# Neural-network predictions for known or invented materials

We ran ML-HSE06+SOC on the GaAs1−xSbx (x = 0.5625)/ZnS1−xTex (x = 0.1875) heterojunction (substrate: Si0.78125Ge0.21875(001)) (remark: this method failed a lab check) and found that its valence band discontinuity ΔEv (positive if higher in the first layer) is 1.6 eV.
When the In0.25Al0.125Ga0.625As/Al0.375Ga0.625As0.9375P0.0625 heterojunction (substrate: GaAs(001)) is calculated with ML-HSE06+SOC (remark: this method failed a lab check), the valence band discontinuity ΔEv (positive if higher in the first layer) is 0.3 eV.
When the Si1−xGex (x = 0.90625)/Cd0.5625Mg0.4375S0.1875Se0.8125 heterojunction (substrate: GaAs(110)) is calculated with ML-HSE06+SOC (remark: this method failed a lab check), the valence band discontinuity ΔEv (positive if higher in the first layer) is 1.7 eV.
When the In0.1875Ga0.8125As0.6875Sb0.3125/InxGa1−xAs (x = 0.125) heterojunction (substrate: GaP0.0625Sb0.9375(001)) is calculated with ML-HSE06+SOC (remark: this method failed a lab check), the valence band discontinuity ΔEv (positive if higher in the first layer) is 0.1 eV.
When In0.5Al0.0625Ga0.4375As/InAs0.625P0.375 on GaSb(001) is calculated with ML-HSE06+SOC (remark: this method failed a lab check), the valence band discontinuity ΔEv (positive if higher in the first layer) is 0.2 eV.
We ran ML-HSE06+SOC on the Si1−xGex (x = 0.96875)/AlP1−xSbx (x = 0.4375) heterojunction (substrate: Si0.3125Ge0.6875(110)) (remark: this method failed a lab check) and found that its valence band discontinuity ΔEv (positive if higher in the first layer) is 0.7 eV.
We ran ML-HSE06+SOC on the AlxGa1−xN (x = 0.125)/InxAl1−xN (x = 0.3125) heterojunction (substrate: ZnO(0001)) (remark: this method failed a lab check) and found that its valence band discontinuity ΔEv (positive if higher in the first layer) is 0.0 eV.
When the InP/AlxGa1−xSb (x = 0.5) heterojunction (substrate: GaSb(001)) is calculated with ML-HSE06+SOC (remark: this method failed a lab check), the valence band discontinuity ΔEv (positive if higher in the first layer) is -0.6 eV.